Q: What does ML-r2SCAN+U give for Be1 Ge2 O5 in I41/amd?
A: The effective mass (holes) is 2.6 m_e.

Q: What does ML-r2SCAN+D4, without spin-orbit coupling, averaged at 300 K, over all directions give for Ge7 O3 Se3 Te4 Zr1 in P-31m?
A: The ⟨m_h*⟩ is 0.3 m_e.

Q: What does ML-r2SCAN, without spin-orbit coupling, averaged at 300 K give for Ag2 Hg1 O4 Si1 in I-42m?
A: The ⟨m_h*⟩ is 2.1 m_e.

Task: estimate the ML-r2SCAN result for Ac1 In1 O3 in Pmc21.
Answer: effective mass (holes) 1.5 m_e

Q: What does ML-r2SCAN give for ordered Mg0.5Cd0.5Se in Pna21?
A: The effective mass (holes) is 1.3 m_e.

Q: What does ML-r2SCAN+rVV10 give for Fr2PtH2 in I4/mmm?
A: The effective mass (holes) is 2.0 m_e.

Q: What does ML-r2SCAN give for Ra1 Se1 in Pm-3m?
A: The effective mass (holes) is 0.5 m_e.

Task: estimate the ML-r2SCAN+U result for Mg3 O7 Pa2 in C2.
Answer: effective mass (holes) 10 m_e

Task: estimate the ML-r2SCAN+rVV10 result for C2H6ClAs5 in P212121.
Answer: effective mass (holes) 2.6 m_e

Task: estimate the ML-r2SCAN+rVV10 result for In1 P2 S6 Sb1 in P21.
Answer: effective mass (holes) 1.6 m_e

Q: What does ML-r2SCAN+rVV10 give for Br6 Gd1 Na3 in P21/c?
A: The effective mass (holes) is 3.2 m_e.

Q: What does ML-r2SCAN give for Am1 Li3 O4 in I4/mmm?
A: The effective mass (holes) is 3 m_e.

Q: What does ML-r2SCAN give for PbCu2O2 in C2/c?
A: The effective mass (holes) is 1.3 m_e.

Q: What does ML-r2SCAN+U give for Br1 Ce1 Mo1 O4 in Pc?
A: The effective mass (holes) is 26 m_e.

Task: estimate the ML-r2SCAN+rVV10 result for P16H14N2O4 in P-1.
Answer: effective mass (holes) 3.1 m_e

Task: estimate the ML-r2SCAN+rVV10 result for Cd5 F5 H6 O7 Tl1 in P1.
Answer: effective mass (holes) 5 m_e